Estimates for ideal, clean interfaces

P63/mmc Re (0001)/P63mc ZnS (0001)B interface / ML-predicted r2SCAN+rVV10 (remark: this method failed a lab check: work of separation) / separation work: 2.47 J/m2
R-3m Pt3Te4(0001) on C2/c LaNbO4(110) / ML-predicted r2SCAN+rVV10 (remark: this method failed a lab check: work of separation) / separation work: 0.48 J/m2